1L MoSe<sub>2</sub> supported on Bi(0001) was studied in ML-r²SCAN+rVV10 with HSE06 band edges (remark: this method failed a lab check), where its electron barrier equals 0.30 eV.
monolayer MoTe2 on Sc(10-10) was studied in ML-r²SCAN+rVV10 with HSE06 band edges (remark: this method failed a lab check), where its electron barrier equals 0.76 eV.
1L α-In<sub>2</sub>Se<sub>3</sub> (octahedral In down) supported on TiN(100) was studied in ML-r²SCAN+rVV10 with HSE06 band edges (remark: this method failed a lab check), where its electron barrier equals -0.55 eV.
monolayer BiOI on VN(100) was studied in ML-r²SCAN+rVV10 with HSE06 band edges (remark: this method failed a lab check), where its electron barrier equals -0.51 eV.